Estimates, from a fitted model

FePaO4 | ML-estimated formation energy | -2.88 eV/atom